tetragonal Ge$_2$O$_8$PaY [I$\bar{4}$m2, tetragonal]
functional: ML-DFT-r2SCAN
bulk modulus: 177 GPa